Surrogate-model predictions

3C-SiC (space group F-43m), Al at a Si site next to Ru substituting for C; estimated HSE06; binding energy of the 0 complex: 1.07 eV
monoclinic HfO2 (space group P21/c), N on O's site next to Na on Hf's site; ML-predicted HSE06 (remark: shallow levels aren't counted); E(+3/+2) − E_VBM: 1.1 eV
wurtzite GaN (space group P63mc), V_N defect and Se at a site normally held by N on neighbouring sites; ML-estimated HSE06; neutral complex dissociation energy: 1.23 eV